# Output of a DFT surrogate for possibly hypothetical materials (not calculations)

formula  symmetry  theory  formation enthalpy [eV atom⁻¹]
La4Ag3Sn  I4/mmm  ML-r2SCAN  -0.42